These calculated values have been blurred a little, so none is exact

| Compound | Space group | System | Theory | Remark | Stabilization energy of the pair in Lu_Hf(0) + Si_Hf(+1) → Lu_Hf–Si_Hf(+1) [eV] |
|---|---|---|---|---|---|
| monoclinic HfO2 | P21/c | complex of substitutional Lu on the Hf sublattice and Si replacing a Hf atom | approximate HSE06 | the host may rearrange around Lu_Hf–Si_Hf(+1) | 0.24 |